{"formula": "interface between Ca3Lu and amorphous ZrO2", "xc": "ML-DFT-r2SCAN", "remark": "a learned potential made the glass", "unrelaxed work of adhesion [J/m2]": 3.88}
{"formula": "interface between Y3Nb and amorphous HfSiO4", "xc": "ML-DFT-r2SCAN", "remark": "a learned potential made the glass", "unrelaxed work of adhesion [J/m2]": 3.18}
{"formula": "crystalline W3Ru on amorphous Al2O3 with 2 O/nm² between them", "xc": "ML-DFT-r2SCAN", "remark": "a learned potential made the glass", "unrelaxed work of adhesion [J/m2]": 2.26}
{"formula": "largely disordered Hf3Cu on amorphous HfO2 with 7 O/nm² between them", "xc": "ML-DFT-r2SCAN", "remark": "a learned potential made the glass", "unrelaxed work of adhesion [J/m2]": 3.58}